# Learned estimates of DFT results for materials that may not exist

ML-r2SCAN predicts that Sr2Dy2Cu4Mg2S9 (C2/m) has a G of 37 GPa.